# A fitted model's guesses for materials that may not exist

## Lu2Ga2Ni2S7O (No. 74), evaluated at temperature T = 300 K
ML-r2SCAN+U results
isotopically pure lattice thermal conductivity: 5.7 W/(m K)

## Li6Mg2GeS6 (No. 146), evaluated at temperature T = 300 K
ML-DFT (r2SCAN) results
isotopically pure lattice thermal conductivity: 1.80 W/(m K)

## CsGaHP3O10 (No. 5), evaluated at temperature T = 300 K
ML-DFT (r2SCAN) results
isotopically pure lattice thermal conductivity: 1.54 W/(m K)

## NaLiHfO3 (No. 224), evaluated at temperature T = 300 K
ML-DFT (r2SCAN) results
isotopically pure lattice thermal conductivity: 4.8 W/(m K)

## AgBe2GaSe4 (No. 82), temperature: 300
ML-r2SCAN+rVV10 results
mean lattice thermal conductivity with one isotope of each element at 300 K by the Boltzmann equation in r2SCAN: 5.2 W/(m K)

## KAlBiSe3 (No. 166), evaluated at temperature T = 300 K
ML-r2SCAN+rVV10 results
isotopically pure lattice thermal conductivity: 1.49 W/(m K)

## SrMgTe2 (R-3m), at 300 K
ML-r2SCAN+rVV10 results
isotopically pure lattice thermal conductivity: 2.52 W/(m K)

## Mn2InCr3Se8 (No. 166), evaluated at temperature T = 300 K
ML-DFT (r2SCAN) results
isotopically pure lattice thermal conductivity: 7.2 W/(m K)

## Ni2PtS6 (No. 12), evaluated at temperature T = 300 K
ML-r2SCAN+rVV10 results
isotopically pure lattice thermal conductivity: 50 W/(m K)

## CaCr2AgSnCl6F4 (No. 13), evaluated at temperature T = 300 K
ML-r2SCAN+U results
isotopically pure lattice thermal conductivity: 0.74 W/(m K)

## Hf2Mg3TeS7 (P3121), at 300 K
ML-r2SCAN+rVV10 results
isotopically pure lattice thermal conductivity: 1.95 W/(m K)

## Ca6HIN3Cl (No. 164), temperature: 300
ML-r2SCAN+rVV10 results
mean lattice thermal conductivity with one isotope of each element at 300 K by the Boltzmann equation in r2SCAN: 4.8 W/(m K)

## PbS2 (No. 164)
ML-r2SCAN+D4 results
mean lattice thermal conductivity with one isotope of each element at 300 K by the Boltzmann equation in r2SCAN: 4.5 W/(m K)

## Cu5FeSc6O13 (P-6m2), at 300 K
ML-DFT (r2SCAN) results
isotopically pure lattice thermal conductivity: 12.9 W/(m K)

## LiSi3Bi7O17 (No. 148), temperature: 300
ML-DFT (r2SCAN) results
mean lattice thermal conductivity with one isotope of each element at 300 K by the Boltzmann equation in r2SCAN: 0.89 W/(m K)

## Fe3Al5O12 (No. 230), temperature: 300
ML-DFT (r2SCAN) results
mean lattice thermal conductivity with one isotope of each element at 300 K by the Boltzmann equation in r2SCAN: 4.4 W/(m K)

## BaGa2GeN4 (Pc)
ML-DFT (r2SCAN) results
mean lattice thermal conductivity with one isotope of each element at 300 K by the Boltzmann equation in r2SCAN: 8.7 W/(m K)

## Ti2P4Pb5S4O27 (No. 2), evaluated at temperature T = 300 K
ML-DFT (r2SCAN) results
isotopically pure lattice thermal conductivity: 0.86 W/(m K)

## BaAgZnAlTe4 (No. 82), temperature: 300
ML-r2SCAN+rVV10 results
mean lattice thermal conductivity with one isotope of each element at 300 K by the Boltzmann equation in r2SCAN: 0.68 W/(m K)

## BaB6O4N4 (No. 15), temperature: 300
ML-DFT (r2SCAN) results
mean lattice thermal conductivity with one isotope of each element at 300 K by the Boltzmann equation in r2SCAN: 9.7 W/(m K)

## BiAsSeS4 (I4mm), at 300 K
ML-r2SCAN+rVV10 results
isotopically pure lattice thermal conductivity: 0.82 W/(m K)

## Bi2Sb3N7 (No. 113), temperature: 300
ML-DFT (r2SCAN) results
mean lattice thermal conductivity with one isotope of each element at 300 K by the Boltzmann equation in r2SCAN: 1.93 W/(m K)

## Na3CuSe2 (R-3c), at 300 K
ML-DFT (r2SCAN) results
isotopically pure lattice thermal conductivity: 1.80 W/(m K)

## Cs2NaAgF6 (No. 141), evaluated at temperature T = 300 K
ML-r2SCAN+U results
isotopically pure lattice thermal conductivity: 1.15 W/(m K)